TlRb2Cl3 in Pbcn
functional: ML-DD-r2SCANH with spin-orbit coupling
predicted band gap: 6.1 eV

ordered K₀.₅Na₀.₅CeSe₂ in P2/m
functional: ML-HSE06
predicted band gap: 2.9 eV

CaSiN₂ in Pna2₁
functional: ML-DD-r2SCANH
predicted band gap: 5.6 eV

Ba9Sn3O2 in P-3m1
functional: ML-HSE06 with spin-orbit coupling
predicted band gap: 0.0 eV

CaAs₂S in R3m
functional: ML-HSE06
predicted band gap: 0.6 eV

CdAl4As4O in P31m
functional: ML-DD-RSH-CAM with spin-orbit coupling
predicted band gap: 1.9 eV

NaMgB₁₅C₃N₁₂ in P3̄
functional: ML-HSE06
predicted band gap: 1.9 eV

C₁₅H₂₁BrO in P2₁
functional: ML-HSE06
predicted band gap: 4.9 eV

Eu(HF₂)₂ in Fddd
functional: ML-HSE06
predicted band gap: 3.3 eV

La₇SmAl₈O₂₄ in Imma
functional: ML-HSE06
remark: 4f levels left out
predicted band gap: 5.2 eV

Hf₂VAuN in P4/mmm
functional: ML-HSE06
predicted band gap: 0.0 eV

TlYCl₄ in C2/c
functional: ML-HSE06
predicted band gap: 5.0 eV

YCuSnS₃ in P2₁/m
functional: ML-GW (G0W0@r2SCAN)
predicted band gap: 1.9 eV

K₂PdTe in Cmcm
functional: ML-DD-RSH-CAM with spin-orbit coupling
predicted band gap: 2.0 eV

Ba₂SrWN₄ in Pmn2₁
functional: ML-HSE06
predicted band gap: 2.7 eV

Ca₂ThWO₄(AsO₄)(PO₄) in I4₁md
functional: ML-HSE06
predicted band gap: 5.2 eV

GdCd2O4 in C2/c
functional: ML-HSE06
predicted band gap: 1.7 eV

Sr₂Ba₇O₉ in P2/m
functional: ML-HSE06
predicted band gap: 3.5 eV

FeZrN2 in P-62m
functional: ML-HSE06
predicted band gap: 0.1 eV

BaBSe₃ in P2₁/c
functional: ML-HSE06
predicted band gap: 2.3 eV

Mg₅In₂S₈ in Pmma
functional: ML-HSE06
predicted band gap: 2.5 eV

Sr₃Ni₂Ga in Pnma
functional: ML-HSE06
predicted band gap: 0.0 eV

Mg₆BeCoO₈ in R3̄c
functional: ML-HSE06
predicted band gap: 4.4 eV

Ba₂ZnTeO₄F₂ in Imm2
functional: ML-HSE06
predicted band gap: 4.3 eV